Ga$_3$InP$_4$ [#215], point defect Si$_{\mathrm{Ga}}$; an ML model of the study of a defect (r²SCAN, against HSE06's band edges) (remark: further charges may be stable); mid-gap defect formation energy in the most favourable chemical-potential limit: 0.23 eV
CdAlSbS [#160], point defect Ni$_{\mathrm{Al}}$, in the growth that favours it most; ML-r²SCAN+rVV10 with HSE06 band edges (remark: further charges may be stable); formation energy (E$_F$ = E$_g$/2): 2.78 eV
MnBr$_2$·2H$_2$O [#12], point defect Va$_{\mathrm{O}}$, in the growth that favours it most; ML-r²SCAN with HSE06 band edges (remark: further charges may be stable); formation energy (E$_F$ = E$_g$/2): 1.62 eV
Sr2ScInS5 [Cmc21], Sc vacancy, in the growth that favours it most; ML-r²SCAN with HSE06 band edges (remark: further charges may be stable); formation energy (E$_F$ = E$_g$/2): 1.58 eV
Cu$_{2}$B$_{2}$Te$_{3}$Se [C2], B on the Cu site, growth conditions most conducive to defect formation; ML-r²SCAN+rVV10 with HSE06 band edges (remark: further charges may be stable); formation energy (E$_F$ = E$_g$/2): 2.79 eV
NaAg$_2$AsS$_4$ [#121], point defect Va$_{\mathrm{Na}}$, in the growth that favours it most; ML-r²SCAN+rVV10 with HSE06 band edges (remark: further charges may be stable); formation energy (E$_F$ = E$_g$/2): 0.00 eV
Sb$_2$OS$_2$ [#2], point defect F$_{\mathrm{O}}$, in the growth that favours it most; ML-r²SCAN+rVV10 with HSE06 band edges (remark: further charges may be stable); formation energy (E$_F$ = E$_g$/2): -0.04 eV
In$_2$O$_3$ [#206], point defect Sr$_{\mathrm{In}}$, in the growth that favours it most; ML-r²SCAN with HSE06 band edges (remark: further charges may be stable); formation energy (E$_F$ = E$_g$/2): 2.19 eV
Zn$_4$Se$_3$Te [#31], point defect N$_{\mathrm{Te}}$, in the growth that favours it most; ML-r²SCAN+rVV10 with HSE06 band edges (remark: further charges may be stable); formation energy (E$_F$ = E$_g$/2): 1.55 eV
orthorhombic WO$_3$ [#60], point defect Ta$_{\mathrm{W}}$, in the growth that favours it most; ML-r²SCAN with HSE06 band edges (remark: further charges may be stable); formation energy (E$_F$ = E$_g$/2): 0.94 eV
PbO [#57], point defect F$_{\mathrm{O}}$, in the growth that favours it most; ML-r²SCAN+rVV10 with HSE06 band edges (remark: further charges may be stable); formation energy (E$_F$ = E$_g$/2): -0.31 eV
MgAl2GeN4 [I-42m], interstitial Co; an ML model of the study of a defect (r²SCAN, against HSE06's band edges) (remark: further charges may be stable); mid-gap defect formation energy in the most favourable chemical-potential limit: 4.96 eV